Estimates, from a fitted model

Columns: ML-estimated Poisson ratio; ML-estimated atomic volume Ω [Å³]; ML-estimated Debye temperature [kelvins]
LaHo2SbO7 = 0.27 13.65 451
Sn0.05Au0.95 = 0.42 17.12 150
Er2Si4Sb6C = 0.25 23.8 255
Yb0.03Xe0.97 = 0.28 58.6 66.5
NbMoSe = 0.30 17.60 279
Na8CeSi6Te18 = 0.30 32.1 148
Pt2AuB2 = 0.38 12.33 228
Fm-3m AlC = 0.22 10.31 847
Ho3Mg0.5SiS6.95Se0.05 = 0.28 20.6 305
Na2WSO6 = 0.28 13.92 308
TiMnCN = 0.26 9.74 647
Ti0.7P0.3O0.14N0.77 = 0.26 11.01 644
DySbS4 = 0.29 23.5 244
Pm-3m Co6.32Mo0.352Al0.8W0.528 = 0.29 11.62 457
Hf2BSe = 0.23 16.58 339
AgTiV = 0.33 16.11 320